Neural-network predictions for possibly hypothetical materials (not simulated directly)

formula & theory & remark & Φ$_{Bp}$ [eV] \\
\hline
V$_5$Si$_3$/Cd$_2$SeTe(001) & ML-r2SCAN with HSE06 band edges & this method failed a lab check & 1.0 \\